Please note that all values here are machine-learned estimates of the indicated method's results, not actual calculations or measurements. Some random noise has been added.

The work of separation for an overlayer of Cu(111) on V2O5(001) with P at 2.4 atoms per nm² at the buried interface (remark: not checked against measurements), according to ML-r²SCAN, is 0.5 J m-2.
For the pairing energy (energy released on pairing) for neutral pair from neutral constituents of B on Ge's site next to interstitial C in zinc-blende SiGe (F-43m, an ordered alloy), ML-HSE06 yields 1.99 eV.
The short answer is that the ML-r²SCAN interface segregation energy for a single Sn atom replacing Si in the interfacial region of Au/SiGe(100) (remark: an idealized interface) is -0.48 eV.
Within ML-HSE06, the total binding energy (neutral cluster relative to all its separate neutral parts, positive if bound) for a cluster of one Si and one Sb substituted next to a vacancy in germanium (Ge) comes to about 1.2 eV.
The ML-HSE06 prediction for the binding energy (neutral defects, > 0 is attractive) of a Zn–Sc defect pair (Zn_{Si}–Sc_{i}) in zinc blende Si0.5Ge0.5 (an ordered alloy) is 2.27 eV.
Entry for the S_i defect at the interface of SiGe(110) with an overlayer of Hf5Ga3 (remark: an idealized interface): ML-r²SCAN segregation energy (final minus initial energy as the dopant leaves the semiconductor interior for the best interface site) = -1.9 eV.
ML-HSE06 binding energy (positive if they attract) (between neutral defects) for Ru substituting for Mo next to an interstitial Pd atom in 2H-moly disulfide: about 0.53 eV.
Applied to the Mn_i defect at the interface between Lu3Si5 (AlB2 type with ordered vacancies) and Ge(111) (remark: an idealized interface), ML-r²SCAN gives the dopant segregation energy as about -3.0 eV.
Density functional theory with ML-HSE06 puts the interstitial binding energy (relative to the existing neutral cluster and a distant neutral interstitial, positive if bound) for an extra F atom between lattice sites bound to a monovacancy with two Se substituted in its first shell in diamond-cubic Ge (Fd-3m) at 2.15 eV.
For an interstitial Cu atom at an interface site in the LaSn3/Si(110) stack (remark: an idealized interface), the bulk-to-interface segregation energy expected from ML-r²SCAN is -2.5 eV.
We report the ML-r²SCAN segregation energy (dopant energy at the best interface site minus that inside the semiconductor) for an interface between NbGe2 and Ge(110) containing C substituting for Ge (remark: an idealized interface) as -0.7 eV.
If you need the interfacial work of separation for the interface between Pt(111) and baddeleyite-structured HfO2(001) containing 1/2 ML of N (remark: this method failed a lab check: a work of adhesion's change between two substrates), ML-r2SCAN+rVV10 gives about 0.44 J m-2.
